film of P0.7Si0.3O2.35 on 1L-MoSe2 by ML-r²SCAN with hybrid band edges (remark: a learned potential made the glass; this method failed a lab check) → conduction band step from the semiconductor to the insulator 2.27 eV
Sr2ZrZn6 in P6/mmm by ML-DFT (r2SCAN) → formation energy -0.20 eV per atom
Rb5Tl9Br18Cl2 in Cmce by an ML model of an optimally tuned hybrid with spin-orbit coupling → estimated E_g 2.47 eV
melt-quenched amorphous nickel-lanthanum-silicon-phosphorus (68 at.% Ni, 3 at.% La, 20 at.% Si and 9 at.% P) by ML-DFT (r2SCAN) (remark: a learned potential made the glass) → density ρ 7.47 g/cm^3